Estimates, from a fitted model

Columns: ML-estimated elastic stiffness constant C12 [GPa]; ML-estimated volume per atom V₀ [Å³]
Al4Cd3Se8S is 30, 25.3
VCsF$_{3}$ is 27, 16.77
Nb$_{0.45}$Mo$_{0.55}$ is 150, 16.55
Eu$_{2}$BaTe$_{3}$ is 9, 37.9
Mn$_{2.43}$Fe$_{0.47}$Ca$_{0.12}$Al$_{1.584}$Ga$_{0.396}$Si$_{3}$O$_{12}$ is 110, 9.94
Pr$_{2}$Na$_{4}$O$_{5}$ is 47, 15.12
Ta$_{3}$Sb$_{5.8}$S$_{1.2}$ is 61, 22.0
BiH3 is 11, 16.32
Sm$_{3}$O is 42, 24.2
Co1.2Zn1.8MgTa2O9 is 130, 10.94
iron(III) sulfide is 35, 15.86
Mg$_{0.98}$Co$_{0.02}$O$_{2}$Cl$_{2}$ (P$\bar{3}$m1, No. 164) is 20, 18.47
V0.95Ta0.05 is 130, 14.01
BPtSbO6 (P-31c) is 150, 10.77
La2BiI6Br3 is 12, 39.9
V$_{2}$NdPO$_{9}$ is 45, 13.38
Ti0.77V0.23 is 90, 16.65
Al$_{0.784}$Ga$_{0.016}$Co$_{6.32}$W$_{0.88}$ is 170, 11.56
Cu$_{2}$CrAl$_{7}$ is 59, 14.85
MgMn2 is 38, 15.19
RhPt$_{3}$ is 230, 14.68
Gd$_{0.67}$Ho$_{0.33}$ is 25, 32.2
ScFeO4 is 110, 10.63
magnesium peroxide is 80, 9.47